Estimated by a model fitted to DFT

surrogate HSE06 run on zinc-blende CdTe, As_Te-Mg_Cd pair (remark: shallow levels aren't counted) finished: +1/-1 level, VBM-referenced = 0.25 eV
ML-HSE06 run on α-Al2O3, empty Al lattice site and one Cu atom in an interstitial position side by side (remark: shallow levels aren't counted) finished: position of the -1/-2 level above the VBM = 4.08 eV